These calculated values have been blurred a little, so none is exact

| crystal | space group | case | theory | remark | result |
|---|---|---|---|---|---|
| silicon | - | nearest-neighbor pair of Te in place of one Si atom and a Te_Si substitution | approximate HSE06 | - | binding energy (positive if they attract) (Te_Si(0) + Te_Si(+1) → Te_Si–Te_Si(+1)) 1.42 eV |
| ferroelectric orthorhombic HfO2 | - | Y at a site normally held by Hf and the La-on-Hf substitution on neighbouring sites | approximate HSE06 | - | association energy for La_Hf(-1) + Y_Hf(-1) → La_Hf–Y_Hf(-2) -0.63 eV |
| zircon-type HfSiO4 | - | P_Si-Ti_Hf pair | approximate HSE06 | - | energy gain upon P_Si(-1) + Ti_Hf(-1) → P_Si–Ti_Hf(-2) -0.05 eV |
| wurtzite GaN | - | Sn_Ga-F_i complex | approximate HSE06 | F_i can rearrange into a lower defect | Fermi-level-dependent binding energy at mid-gap 0.96 eV |
| alpha-Al2O3 | R-3c | N_O substitution beside a Hf_Al substitution | approximate HSE06 | - | association energy for Hf_Al(+1) + N_O(0) → Hf_Al–N_O(+1) 0.16 eV |
| BN | F-43m | C at a site normally held by B next to the S_N substitutional defect | approximate HSE06 | C_B–S_N(-2) can rearrange into a lower defect; C_B–S_N(-2) has rearranged away from the named sites; C_B–S_N can rearrange into a lower defect | fixed-charge binding energy for C_B(-1) + S_N(+1) + 2 e⁻ → C_B–S_N(-2) 1.83 eV |
| wurtzite ZnO | P63mc | Cu in place of one Zn atom paired with an extra, interstitial H atom | approximate HSE06 | - | binding energy (positive if they attract) (between neutral defects) 1.04 eV |
| bixbyite Y2O3 | - | H at an interstitial site as a nearest neighbour of substitutional Ge on the Y site | approximate HSE06 | - | binding energy (positive if they attract) (Ge_Y(+1) + H_i(+1) → Ge_Y–H_i(+2)) 0.03 eV |
| crystalline InGaZnO4, with Ga and Zn ordered in rows | - | Ga in place of one Zn atom paired with a N_O substitution | approximate HSE06 | - | binding energy (positive if they attract) (Ga_Zn(+1) + N_O(-1) → Ga_Zn–N_O(0)) 0.92 eV |
| diamond-cubic Ge | - | As on the Ge site paired with a Ga atom occupying a Ge site | approximate HSE06 | - | binding energy with the Fermi level at the conduction band's bottom 0.39 eV |
| alpha-quartz SiO2 | P3221 | nearest-neighbor pair of a S_O substitution and C substituting for O | approximate HSE06 | C_O–S_O(+3) may not be converged | energy gain upon C_O(+2) + S_O(+1) → C_O–S_O(+3) 1.08 eV |
| 2H-MoS2 | P63/mmc | F_S-Nb_Mo pair | approximate HSE06 | - | binding energy (positive if they attract) (between neutral defects) 1.39 eV |
| HfZrO4 | Pc | substitutional F on the O sublattice next to an O atom at an interstitial site, an ordered alloy | approximate HSE06 | the host may rearrange around F_O–O_i(-3) | equilibrium binding energy at the conduction band's bottom 1.4 eV |
| wurtzite AlN | - | Ga on Al's site next to a vacancy of N | approximate HSE06 | - | binding energy (Fermi level at the valence band's top) 0.58 eV |
| rhombohedral LaAlO3 | - | vacancy of Al next to a vacancy of O | approximate HSE06 | the host may rearrange around v_Al–v_O(+2) | complex binding energy for total charge +2 1.8 eV |